Estimated by a model fitted to DFT

At the surrogate r2SCAN+rVV10 level, 1T'-MoTe2(001)/BaAg5(11-21) shows a work of separation of 0.9 J/m².
According to surrogate r2SCAN+rVV10, Cmcm ScSi(111) on R-3m RbDyO2(10-14) (remark: this method failed a lab check: work of separation) has a work of separation of 1 J/m².
At the surrogate r2SCAN+rVV10 level, ScPd3(110)/HoTe(100) shows a work of separation of 2.4 J/m².
According to surrogate r2SCAN+rVV10, GdScO3(001)/Ge(100) has a work of separation of 1.2 J/m².
At the surrogate r2SCAN+rVV10 level, TiRe(110)/Cu2GeTe3(121) shows a work of separation of 2.7 J/m².
At the surrogate r2SCAN+rVV10 level, GaF3(0001)/BaCu2Se2(001) shows a work of separation of 1.3 J/m².
At the surrogate r2SCAN+rVV10 level, PrBr3(10-10)/BaAl2O4(0001) shows a work of separation of 0.4 J/m².
At the surrogate r2SCAN+rVV10 level, RuO2(101)/Nb3B4(001) shows a work of separation of 4.4 J/m².
At the surrogate r2SCAN+rVV10 level, NiSi3P4(102)/Zr3GeO8(001) shows a work of separation of 0.8 J/m².
At the surrogate r2SCAN+rVV10 level, Nb(110)/CuInSe2(110) (remark: this method failed a lab check: work of separation) shows a work of separation of 2.6 J/m².
At the surrogate r2SCAN+rVV10 level, I4/m Ti4O5(101) on P-3m1 AgScSe2(10-10) (remark: this method failed a lab check: work of separation) shows a work of separation of 2.2 J/m².
At the surrogate r2SCAN+rVV10 level, the interface between Pb(111) and Mo-terminated Mo3Si(110) (A15 structure) (remark: this method has passed no lab check, and failed one on pairs that react) shows a work of separation of 2.5 J/m².
According to surrogate r2SCAN+rVV10, Fm-3m CaF2(110) on Pnma Ca3AsN(100) has a work of separation of 1.2 J/m².
According to surrogate r2SCAN+rVV10, the interface between TiN(001) and GaN(10−10) (wurtzite structure) (remark: this method failed its lab check) has a work of separation of 1.2 J/m².
According to surrogate r2SCAN+rVV10, P63/mmc SrCuAs(10-10) on Imma BaPbO3(100) has a work of separation of 1.6 J/m².
According to surrogate r2SCAN+rVV10, Ta(110)/V3Sb(111) has a work of separation of 4.2 J/m².
According to surrogate r2SCAN+rVV10, TaO2(101)/FeNi3(111) has a work of separation of 2.9 J/m².
At the surrogate r2SCAN+rVV10 level, hexagonal NbN(10-11)/CaMg2As2(0001) (remark: this method failed a lab check: work of separation) shows a work of separation of 2 J/m².
At the surrogate r2SCAN+rVV10 level, the interface between CoAl(110) and KBr(110) (rock salt structure) (remark: this method failed a lab check: a work of adhesion's change between two substrates) shows a work of separation of 0.4 J/m².
At the surrogate r2SCAN+rVV10 level, ZnWO4(110)/tetragonal GeO2(100) shows a work of separation of 0.8 J/m².
At the surrogate r2SCAN+rVV10 level, Ta2AlC(0001)/BP(111)A (remark: this method failed a lab check: work of separation) shows a work of separation of 4.6 J/m².
At the surrogate r2SCAN+rVV10 level, Fm-3m Cu(110) on Fd-3m La2Hf2O7(110) (remark: this method failed a lab check: work of separation) shows a work of separation of 0.9 J/m².
At the surrogate r2SCAN+rVV10 level, ZrSi2(010)/NiAs(10-10) shows a work of separation of 2.8 J/m².
At the surrogate r2SCAN+rVV10 level, C2/m CoGe(100) on R-3m PdCoO2(01-12) shows a work of separation of 1.9 J/m².